ML-r²SCAN+rVV10 with HSE06 band edges predicts that the Cu (001)–antifluorite-type Na2O (111) interface has an electron barrier of 2.47 eV.

ML-r²SCAN+rVV10 with HSE06 band edges gives MgGeP2 (110)/RbBr (100) a valence offset (film less substrate) of 1.93 eV.